Surrogate-model predictions for real and hypothetical materials (not calculations):

[ML-r2SCAN+rVV10] Y₂Si₂O₇(111) (thortveitite type) with an Ir(111) overlayer (remark: this method failed a lab check): ideal work of separation = 1.04 J m⁻²
[ML-r2SCAN+rVV10] VN(001) (rock salt type) with a Sb(0001) overlayer (remark: this method failed a lab check): ideal work of separation = 0.64 J m⁻²
[ML-r2SCAN+rVV10] Co(0001) on Na2O(111) (antifluorite structure) (remark: this method failed a lab check): ideal work of separation = 0.60 J m⁻²
[ML-r2SCAN+rVV10] TaN(101̄0) (tungsten carbide structure) with a Nb(110) overlayer (remark: this method failed a lab check): ideal work of separation = 3.82 J m⁻²
[ML-r2SCAN+rVV10] Ag(111) on NbB(010) (CrB structure) (remark: this method failed a lab check): ideal work of separation = 2.79 J m⁻²
[ML-r2SCAN+rVV10] Ag(001) on VSi2(11−21) (C40 structure) (remark: this method failed a lab check): ideal work of separation = 2.04 J m⁻²
[ML-r2SCAN+rVV10] CaMoO₄(112) (scheelite type) with an Ag(001) overlayer (remark: this method failed a lab check): ideal work of separation = 0.58 J m⁻²
[ML-r2SCAN+rVV10] Ru(0001) on MoSi2(001) (molybdenum disilicide structure) (remark: this method failed a lab check): ideal work of separation = 4.87 J m⁻²
[ML-r2SCAN+rVV10] MgO(001) (rock salt type) with an AgMg(110) overlayer (remark: this method failed a lab check): ideal work of separation = 0.58 J m⁻²
[ML-r2SCAN+rVV10] Mo₂N(101) (anti-anatase type) with a Mo(110) overlayer (remark: this method failed a lab check): ideal work of separation = 4.63 J m⁻²
[ML-r2SCAN+rVV10] Hf-terminated SrHfO₃(101) (orthorhombic perovskite type) with an Ir(001) overlayer (remark: this method failed a lab check): ideal work of separation = 2.00 J m⁻²
[ML-r2SCAN+rVV10] CaSnO₃(001) (orthorhombic perovskite type) with a Cd(0001) overlayer (remark: this method failed a lab check): ideal work of separation = 0.78 J m⁻²
[ML-r2SCAN+rVV10] Cd(0001) on Mo-ended MoC(0001) (tungsten carbide structure) (remark: this method failed a lab check): ideal work of separation = 2.54 J m⁻²
[ML-r2SCAN+rVV10] Ni(111) on Nb2C(0001) (anti-CdI2 structure) (remark: this method failed a lab check): ideal work of separation = 5.28 J m⁻²
[ML-r2SCAN+rVV10] IrO₂(100) (rutile type) with a TiAl(101) overlayer (remark: this method failed a lab check): ideal work of separation = 5.62 J m⁻²
[ML-r2SCAN+rVV10] Ta-terminated Ta₂B(001) (CuAl2 type) with a Sb(0001) overlayer (remark: this method failed a lab check): ideal work of separation = 2.21 J m⁻²